{"compound": "tetragonal UGdLiF₈", "space_group": "I-4, #82", "method": "ML-r²SCAN+U", "Debye temperature [K]": 303}
{"compound": "P2O5", "space_group": "Pbam", "method": "ML-r2SCAN", "Debye temperature [K]": 593}
{"compound": "tetragonal Ir₈Al₄La₇Sr", "space_group": "P4₂/nnm, #134", "method": "ML-r2SCAN", "Debye temperature [K]": 212}
{"compound": "orthorhombic W₅V₆Pt", "space_group": "Immm, #71", "method": "ML-r2SCAN", "Debye temperature [K]": 374}
{"compound": "monoclinic Rh₂Mg₂Ge", "space_group": "C2/c, #15", "method": "ML-r2SCAN", "Debye temperature [K]": 323}
{"compound": "cubic Co₄LaP₁₂", "space_group": "Im-3, #204", "method": "ML-r2SCAN", "Debye temperature [K]": 621}
{"compound": "cubic Ta₄Si₃", "space_group": "I-43d, #220", "method": "ML-r2SCAN", "Debye temperature [K]": 366}
{"compound": "rhombohedral Pd₆CoAl", "space_group": "R32, #155", "method": "ML-r2SCAN", "Debye temperature [K]": 301}
{"compound": "BaFeSn2", "space_group": "P-1", "method": "ML-r2SCAN", "Debye temperature [K]": 201}
{"compound": "tetragonal Ni₅CoAs", "space_group": "P4/mmm, #123", "method": "ML-r2SCAN", "Debye temperature [K]": 445}
{"compound": "tetragonal PdFeGe", "space_group": "P4/nmm, #129", "method": "ML-r2SCAN", "Debye temperature [K]": 280}
{"compound": "cubic ZnRhFeTi", "space_group": "F-43m, #216", "method": "ML-r2SCAN", "Debye temperature [K]": 368}
{"compound": "orthorhombic Ir₅Ni₄Fe₆Mn₅", "space_group": "Cmmm, #65", "method": "ML-r2SCAN", "Debye temperature [K]": 406}
{"compound": "monoclinic Co₂La₄PS", "space_group": "P2/m, #10", "method": "ML-r²SCAN+rVV10", "Debye temperature [K]": 236}
{"compound": "tetragonal Cu₃MgSr₂Ge₄", "space_group": "P-4m2, #115", "method": "ML-r2SCAN", "Debye temperature [K]": 320}
{"compound": "tetragonal Au₂Ag₂ZrGa₂Sc", "space_group": "P-4m2, #115", "method": "ML-r2SCAN", "Debye temperature [K]": 204}
{"compound": "IrFeIn4", "space_group": "P4/mmm", "method": "ML-r2SCAN", "Debye temperature [K]": 258}
{"compound": "CsCuB2Ir9", "space_group": "I4/mmm", "method": "ML-r2SCAN", "Debye temperature [K]": 268}
{"compound": "tetragonal SnAlAgTe₄", "space_group": "I-4, #82", "method": "ML-r²SCAN+rVV10", "Debye temperature [K]": 172}
{"compound": "rhombohedral Ta₉CaPt₂", "space_group": "R-3m, #166", "method": "ML-r2SCAN", "Debye temperature [K]": 278}
{"compound": "monoclinic PdAsTe₄", "space_group": "P2/m, #10", "method": "ML-r²SCAN+rVV10", "Debye temperature [K]": 175}
{"compound": "monoclinic CsMnC₃N₃", "space_group": "C2/m, #12", "method": "ML-r2SCAN", "Debye temperature [K]": 266}
{"compound": "ZrCo7", "space_group": "Fm-3m", "method": "ML-r2SCAN", "Debye temperature [K]": 405}
{"compound": "Y8Tm3Sb3Te4S5", "space_group": "R-3m", "method": "ML-r²SCAN+rVV10", "Debye temperature [K]": 285}
{"compound": "orthorhombic AgRb₅P₂", "space_group": "Immm, #71", "method": "ML-r²SCAN+rVV10", "Debye temperature [K]": 155}
{"compound": "trigonal Cu₂ScSi₂", "space_group": "P-3, #147", "method": "ML-r2SCAN", "Debye temperature [K]": 495}
{"compound": "orthorhombic InCr₂Zn₂AlSe₈", "space_group": "Imma, #74", "method": "ML-r2SCAN", "Debye temperature [K]": 298}
{"compound": "MnCoRh4Ga2", "space_group": "P4/mmm", "method": "ML-r2SCAN", "Debye temperature [K]": 431}
{"compound": "monoclinic Li₃ScB₂O₆", "space_group": "P2₁/c, #14", "method": "ML-r2SCAN", "Debye temperature [K]": 705}
{"compound": "monoclinic Zn₂Ag₇Ba₂", "space_group": "C2/m, #12", "method": "ML-r2SCAN", "Debye temperature [K]": 171}
{"compound": "monoclinic PuAg₂S₃", "space_group": "C2/m, #12", "method": "ML-r²SCAN+rVV10", "Debye temperature [K]": 171}
{"compound": "monoclinic Ba₁₆H₁₆Cl₂O₂Sn", "space_group": "Cc, #9", "method": "ML-r²SCAN+rVV10", "Debye temperature [K]": 207}